Properties predicted by machine learning:

Sr3ZnAl (space group Cmcm) by ML-r2SCAN+rVV10 => shear modulus G 16.0 GPa
TbDyC4 (space group C2/m) by ML-r2SCAN => shear modulus G 53 GPa
Sr3ZnAl4 (space group Pmmn) by ML-r2SCAN => shear modulus G 23.2 GPa
Dy4O5S (space group P-3m1) by ML-r2SCAN => shear modulus G 68 GPa
Sc3IrLi2AlGe2 (space group Amm2) by ML-r2SCAN => shear modulus G 61 GPa
TiNbAlC (space group P6_3mc) by ML-r2SCAN => shear modulus G 124 GPa
BaRhPtSn2 (space group P4/nmm) by ML-r2SCAN => shear modulus G 31.7 GPa
Sm2SiO4Se (space group Pbcm) by ML-r2SCAN => shear modulus G 62 GPa
RbAl6Ge2F27 (space group P-6m2) by ML-r2SCAN => shear modulus G 30.5 GPa
MoCrZn3Si (space group Pc) by ML-PBEsol => shear modulus G 78 GPa
C6H9BrN4O (space group P-1) by ML-r2SCAN+rVV10 => shear modulus G 5.8 GPa
Rb9Na9Ge12Rh2O36 (space group R3) by ML-r2SCAN+rVV10 => shear modulus G 28.7 GPa
La6CuAg5 (space group Cmmm) by ML-r2SCAN => shear modulus G 17.8 GPa
Sc3Mo8C16 (space group P2/m) by ML-r2SCAN => shear modulus G 169 GPa
La2AlTe2Cl5 (space group Pmn2_1) by ML-r2SCAN => shear modulus G 13.0 GPa
Ca3LaRh2Se6S3 (space group P-3m1) by ML-r2SCAN => shear modulus G 20.5 GPa